# Estimates from a network trained on simulations (not calculations)

Q: What does ML-r2SCAN+rVV10 give for copper gallium sulfide (101) [I-42d] with a dysprosium(10-10) [P63/mmc] overlayer (remark: this method failed a lab check)?
A: The work of separation is 2.86 J/m^2.

Q: What does ML-r2SCAN+rVV10 give for Fm-3m ZrC(100) on Fm-3m TiC(100) (remark: this method failed a lab check)?
A: The work of separation is 2.68 J/m^2.

Q: What does ML-r2SCAN+rVV10 give for Fm-3m KCl(110) on Fm-3m Mg2Sn(111) (remark: this method failed a lab check)?
A: The work of separation is 0.48 J/m^2.

Task: estimate the ML-r2SCAN+rVV10 result for Na2PtO2(001) [Immm] with a zinc tin antimonide (110) [I-42d] overlayer (remark: this method failed a lab check).
Answer: work of separation 0.42 J/m^2

Q: What does ML-r2SCAN+rVV10 give for yttrium oxide (110) [Ia-3] with an iridium(100) [Fm-3m] overlayer (remark: this method failed a lab check)?
A: The work of separation is 1.78 J/m^2.

Task: estimate the ML-r2SCAN+rVV10 result for Sb2Te2Se(0001) [R-3m] with an argon(100) [Fm-3m] overlayer (remark: this method failed a lab check).
Answer: work of separation 0.12 J/m^2

Q: What does ML-r2SCAN+rVV10 give for CsAgO(110) [I4/m] with a scandium monotelluride (10-10) [P63/mmc] overlayer (remark: this method failed a lab check)?
A: The work of separation is 0.28 J/m^2.

Task: estimate the ML-r2SCAN+rVV10 result for palladium silicide (10-10) [P-62m] with a Zr2Ni(110) [I4/mcm] overlayer (remark: this method failed a lab check).
Answer: work of separation 4.20 J/m^2

Task: estimate the ML-r2SCAN+rVV10 result for R-3c Ba3W2O9(11-20) on Fm-3m Cu(111) (remark: this method failed a lab check).
Answer: work of separation 0.68 J/m^2

Task: estimate the ML-r2SCAN+rVV10 result for lanthanum tantalate (100) [P21/c] with an InGaO3(10-12) [P63/mmc] overlayer, fit 3 (remark: this method failed a lab check).
Answer: work of separation 1.50 J/m^2

Q: What does ML-r2SCAN+rVV10 give for RbO(001) [Immm] with a nickel oxide (100) [Fm-3m] overlayer (remark: this method failed a lab check)?
A: The work of separation is 0.36 J/m^2.

Q: What does ML-r2SCAN+rVV10 give for CZTS(001) [I-4] with a strontium orthotitanate (001) [I4/mmm] overlayer, fit 2 (remark: this method failed a lab check)?
A: The work of separation is 1.20 J/m^2.

Task: estimate the ML-r2SCAN+rVV10 result for K2PtS2(011) [Immm] with a silver(111) [Fm-3m] overlayer (remark: this method failed a lab check).
Answer: work of separation 0.58 J/m^2

Q: What does ML-r2SCAN+rVV10 give for Sb2Te(0001) [P-3m1] with a gallium antimonide (100) [F-43m] overlayer (remark: this method failed a lab check)?
A: The work of separation is 0.53 J/m^2.

Q: What does ML-r2SCAN+rVV10 give for germanium(111) [Fd-3m] with a scandium(III) telluride (001) [Fddd] overlayer (remark: this method failed a lab check)?
A: The work of separation is 1.09 J/m^2.

Q: What does ML-r2SCAN+rVV10 give for P-4m2 AlInP2(001) [zincblende (100)] on Pn-3m Cu2O(110) (remark: this method failed a lab check)?
A: The work of separation is 1.70 J/m^2.

Q: What does ML-r2SCAN+rVV10 give for Ho2O2Se(01-11) [P-3m1] with a cobalt sulfarsenide (010) [Pca21] overlayer (remark: this method failed a lab check)?
A: The work of separation is 0.71 J/m^2.

Task: estimate the ML-r2SCAN+rVV10 result for Pnma Nb2C(100) on Fd-3m TiW(100) [bcc (100)] (remark: this method failed a lab check).
Answer: work of separation 5.17 J/m^2

Q: What does ML-r2SCAN+rVV10 give for strontium peroxide (001) [I4/mmm] with a Pt3Ge(101) [I4/mcm] overlayer (remark: this method failed a lab check)?
A: The work of separation is 1.05 J/m^2.

Q: What does ML-r2SCAN+rVV10 give for germanium(110) [Fd-3m] with a cobalt aluminide (100) [Pm-3m] overlayer, fit 2 (remark: this method failed a lab check)?
A: The work of separation is 4.25 J/m^2.

Task: estimate the ML-r2SCAN+rVV10 result for P63mc PbI2(0001) [4H polytype] on Pa-3 CoS2(100) (remark: this method failed a lab check).
Answer: work of separation 0.31 J/m^2

Task: estimate the ML-r2SCAN+rVV10 result for Pm-3m SrTiO3(110) on Fd-3m Si(111) (remark: this method failed a lab check).
Answer: work of separation 1.85 J/m^2

Q: What does ML-r2SCAN+rVV10 give for I-42d MgGeP2(001) on P4mm BaTiO3(110) (remark: this method failed a lab check)?
A: The work of separation is 1.29 J/m^2.

Task: estimate the ML-r2SCAN+rVV10 result for strontium carbonate (101) [Pnma] with a silver(100) [Fm-3m] overlayer (remark: this method failed a lab check).
Answer: work of separation 0.49 J/m^2

Task: estimate the ML-r2SCAN+rVV10 result for hafnium oxide (100) [P42/nmc] with a barium oxide (100) [Fm-3m] overlayer (remark: this method failed a lab check).
Answer: work of separation 1.48 J/m^2

Task: estimate the ML-r2SCAN+rVV10 result for Fd-3m MgAl2O4(111) on Fm-3m TiC(100) (remark: this method failed a lab check).
Answer: work of separation 1.98 J/m^2

Q: What does ML-r2SCAN+rVV10 give for SiGe(110) [F-43m] with a cuprous oxide (110) [Pn-3m] overlayer (remark: this method failed a lab check)?
A: The work of separation is 2.06 J/m^2.

Task: estimate the ML-r2SCAN+rVV10 result for P63/m Si3N4(0001) on P-421c Pd4Se(001), fit 2 (remark: this method failed a lab check).
Answer: work of separation 2.97 J/m^2

Q: What does ML-r2SCAN+rVV10 give for Cmcm CrB(010) on Im-3m Ra(110) (remark: this method failed a lab check)?
A: The work of separation is 1.86 J/m^2.

Q: What does ML-r2SCAN+rVV10 give for gallium selenide (0001) [P-6m2] with an iron(100) [Im-3m] overlayer (remark: this method failed a lab check)?
A: The work of separation is 0.80 J/m^2.

Q: What does ML-r2SCAN+rVV10 give for Fd-3m YIr2(100) on I4/mcm AgAuF4(100) (remark: this method failed a lab check)?
A: The work of separation is 4.21 J/m^2.

Q: What does ML-r2SCAN+rVV10 give for R-3c LaAlO3(01-12) on Ima2 Ca2Al2O5(110) (remark: this method failed a lab check)?
A: The work of separation is 2.31 J/m^2.